Estimates for ideal, clean interfaces

CuZn(110) on W2C(111) (ζ-Fe2N structure) | ML-predicted r2SCAN+rVV10 (remark: this method has passed no lab check, and failed one on pairs that react) | work of separation: 3 J/m²
Sc2Te3(001) with a Mg2Sn(110) overlayer | ML-predicted r2SCAN+rVV10 | work of separation: 0.6 J/m²
La(111) on Sr-ended SrHfO3(010) (orthorhombic perovskite structure) | ML-predicted r2SCAN+rVV10 (remark: this method failed a lab check: a work of adhesion's change between two substrates) | work of separation: 1.26 J/m²
Cmcm ZrSi(010) on R-3 La4Ti3O12(10-14) | ML-predicted r2SCAN+rVV10 (remark: this method failed a lab check: work of separation) | work of separation: 1.17 J/m²
GdAlO3(100) with a LiZn(110) overlayer | ML-predicted r2SCAN+rVV10 (remark: this method failed a lab check: work of separation) | work of separation: 1.01 J/m²
Sb2S3(100) with a ZrSi(010) overlayer | ML-predicted r2SCAN+rVV10 (remark: this method failed a lab check: work of separation) | work of separation: 1.08 J/m²
GaAsO4(0001) with a TaS2(0001) overlayer | ML-predicted r2SCAN+rVV10 (remark: this method failed a lab check: work of separation) | work of separation: 0.35 J/m²
MoSi2(001) with a Bi2Ir2O7(100) overlayer | ML-predicted r2SCAN+rVV10 | work of separation: 2.58 J/m²
ZrC(100) with a VIr3(110) overlayer | ML-predicted r2SCAN+rVV10 | work of separation: 3.39 J/m²
BeO(0001)A with a ZrB2(0001) overlayer | ML-predicted r2SCAN+rVV10 (remark: this method failed a lab check: work of separation) | work of separation: 3.13 J/m²
Ti2N(111) with a Fe3O4(110) overlayer | ML-predicted r2SCAN+rVV10 | work of separation: 3.45 J/m²
P-1 Bi4O7(010) on Pmn21 Cu2HgSiSe4(010) | ML-predicted r2SCAN+rVV10 | work of separation: 0.39 J/m²